# Values estimated by a neural network (not simulated directly)

When the (118) surface of Sc2Au5Al [P4/mmm] is calculated with ML-DFT (r2SCAN), the γ<sub>surf</sub> is 1.2 J/m^2.

We ran ML-DFT (r2SCAN) on AuBi<sub>5</sub> (001) [I4/mcm] and found that its γ<sub>surf</sub> is 0.3 J/m^2.

We ran ML-r²SCAN+rVV10 on the (10-110) surface of BeSiAs2 [R-3c] and found that its γ<sub>surf</sub> is 0.8 J/m^2.

We ran ML-DFT (r2SCAN) on Nb<sub>7</sub>Ge (111) [Pm-3] and found that its γ<sub>surf</sub> is 2.3 J/m^2.

When CuPdO<sub>2</sub> (010) [Pmna] is calculated with ML-r²SCAN+rVV10, the γ<sub>surf</sub> is 1.6 J/m^2.

We ran ML-r²SCAN+rVV10 on the (01-12) surface of Zr3Te [R-3c] and found that its γ<sub>surf</sub> is 1.5 J/m^2.

We ran ML-DFT (r2SCAN) on Ce<sub>3</sub>Ag<sub>4</sub>Ge<sub>4</sub> (011) [Immm] and found that its γ<sub>surf</sub> is 1.1 J/m^2.

When Mg<sub>2</sub>CdSnTe<sub>4</sub> (101) [P4/mmm] is calculated with ML-r²SCAN+rVV10, the γ<sub>surf</sub> is 0.4 J/m^2.

We ran ML-DFT (r2SCAN) on the (110) surface of AgAlS2 [Pna21] and found that its γ<sub>surf</sub> is 0.5 J/m^2.

When the (301) facet of cadmium metaphosphate (CdP<sub>2</sub>O<sub>6</sub>) [C2/c] is calculated with ML-r²SCAN+rVV10, the γ<sub>surf</sub> is 0.8 J/m^2.

When the (213) surface of YSb3Te4Br4 [Pm] is calculated with ML-DFT (r2SCAN), the γ<sub>surf</sub> is 0.1 J/m^2.

When Pd<sub>5</sub>InP (111) [P4/mmm] is calculated with ML-DFT (r2SCAN), the γ<sub>surf</sub> is 1.4 J/m^2.

When BiGeSbO<sub>6</sub> (0001) [P312] is calculated with ML-DFT (r2SCAN), the γ<sub>surf</sub> is 0.8 J/m^2.

When CaYV<sub>2</sub>O<sub>6</sub> (010) [Pc] is calculated with ML-r²SCAN+U, the γ<sub>surf</sub> is 1.4 J/m^2.

When the (10-17) surface of NaRhS2 [R-3m] is calculated with ML-DFT (r2SCAN), the γ<sub>surf</sub> is 0.7 J/m^2.

We ran ML-DFT (r2SCAN) on the (110) surface of RuIr2Ga3 [Cmmm] and found that its γ<sub>surf</sub> is 1.9 J/m^2.